# Estimates from a network trained on simulations for real and hypothetical materials (not first-principles results)

ML-HSE06 gives the (102) surface of Hf3SnS4O4 in P-4 (from the bulk band edges) an ionization potential of 6.70 eV. ML-HSE06 gives amorphous Si75Sr13Al12 oxynitride with 36% N (remark: a learned potential made the glass) an estimated E_g including tail states of 4.44 eV. ML-r2SCAN and r2SCAN+rVV10 predicts that hexagonal TlMgI3 in P6_3/mmc has a static ε_r of 14.4. ML-r²SCAN gives an isolated Ga impurity in bcc Mo a solution energy referenced to the solute's elemental chemical potential of -0.22 eV.